Estimated by a model fitted to DFT

ML-estimated HSE06 gives C at an O site next to N in place of one O atom in theta-Al2O3 [C2/m] (remark: shallow levels aren't counted) a transition level above valence band (+3/+2) of 2.22 eV. ML-estimated HSE06 gives a complex of the O_C substitutional defect and the C_i defect at nearest-neighbour separation in diamond (C) (remark: shallow levels aren't counted) a transition level below conduction band (+1/0) of 3.97 eV. ML-predicted HSE06 gives a complex of an interstitial O atom and C at a site normally held by O at nearest-neighbour separation in hexagonal La2O3 (remark: shallow levels aren't counted) a -2/-4 level relative to the VBM of 4.02 eV. ML-HSE06 gives an In_Ga substitution paired with P substituting for Ga in alpha-GaN a binding energy (Fermi level at the valence band's top) of 0.11 eV. ML-r2SCAN gives interstitial Cr, q = +3 in InP (zinc-blende) an energy barrier for diffusion (excluding formation) of 1.51 eV. surrogate HSE06 gives the 1NN complex of the Cl interstitial with one K atom in place of a host Al atom in wurtzite AlN a binding energy (positive if they attract) (Fermi level at mid-gap) of 2 eV. ML-HSE06 predicts that the C_N-Cl_i pair in h-BN (remark: shallow levels aren't counted) has a ε(0/-2) − E_V of 5.05 eV. ML-HSE06 predicts that a complex of one Ca atom in place of a host Mo atom and the Cl_i defect at nearest-neighbour separation in 2H-MoS2 [P63/mmc] (remark: shallow levels aren't counted) has a charge transition level (0/-1) below the conduction band minimum of 1.12 eV. ML-predicted r2SCAN gives B migration by the vacancy mechanism in Al [Fm-3m] (fcc, on Al's site, paired with a vacancy of Al) an activation energy for migration of 1.25 eV. surrogate HSE06 predicts that substitutional Si on the P site next to the Ni_i defect in zinc-blende GaP [F-43m] (remark: shallow levels aren't counted) has a ε(0/-1) above the valence band maximum of 1 eV. ML-predicted HSE06 gives substitutional In on the Si site as a nearest neighbour of the Be interstitial in 4H-SiC a neutral complex dissociation energy of 2.23 eV. ML-r2SCAN predicts that the -1 state of Sb(i) in zinc-blende ZnTe has a migration barrier of 0.68 eV. ML-HSE06 gives a complex of substitutional Mg on the Ti sublattice and Ta on the Sr site in tetragonal SrTiO3 an energy released by the reaction Mg_Ti(0) + Ta_Sr(+3) → Mg_Ti–Ta_Sr(+3) of 0.29 eV. ML-estimated r2SCAN predicts that migration of interstitial chromium in CaF2 [Fm-3m] (fluorite-type, charge 0) has a long-range migration barrier of 1.24 eV. ML-predicted HSE06 predicts that the C_O-Sr_Hf complex in HfZrO4 [Pc] (an ordered alloy) (remark: shallow levels aren't counted) has a ε(+4/+2) referenced to the valence band edge of 2.86 eV. ML-estimated HSE06 gives a single Nb atom replacing W with a single Ge atom replacing W as its nearest neighbour in 2H-WSe2 [P63/mmc] a binding energy of the -1 complex of -0.07 eV. ML-estimated HSE06 gives the nearest-neighbour pair of one Mn atom in an interstitial position and the Cr_i defect in bixbyite In2O3 (remark: shallow levels aren't counted) a transition level above valence band (+3/+2) of 1.65 eV. estimated HSE06 gives a silicon atom occupying an oxygen site beside beryllium at a gallium site in β-Ga2O3 [C2/m] a Fermi-level-dependent binding energy at the conduction band's bottom of -0.76 eV. surrogate HSE06 predicts that a vacancy on the O sublattice as a nearest neighbour of the Fe_i defect in monoclinic HfO2 [P21/c] has a pair binding energy (v_O(+1) + Fe_i(+1) → v_O–Fe_i(+2)) of 1 eV. ML-HSE06 gives the nearest-neighbour pair of C substituting for O and the Mn_Y substitutional defect in cubic Y2O3 (remark: shallow levels aren't counted) a -2/-3 thermodynamic level (from VBM) of 4.55 eV. ML-HSE06 predicts that a missing O atom beside substitutional Ag on the Ce sublattice in fluorite CeO2 (remark: shallow levels aren't counted) has a thermodynamic +2/+1 level above the valence band of 0.53 eV. estimated HSE06 gives the 1NN complex of one Ni atom in an interstitial position with substitutional Sn on the Ge site in SiGe, ordered as zinc blende (the real alloy is random) a binding energy when E_F lies at the conduction band's bottom of 0.07 eV. ML-HSE06 predicts that an I atom occupying an O site next to a N interstitial in bixbyite Sc2O3 (remark: shallow levels aren't counted) has a +2/0 charge-state transition energy above the VBM of 2.37 eV. ML-predicted HSE06 gives a nearest-neighbor pair of a tellurium atom occupying an oxygen site and germanium on the silicon site in sinoite (Si2N2O) a complex binding energy, Ge_Si(0) + Te_O(+1) → Ge_Si–Te_O(+1) of 0.56 eV.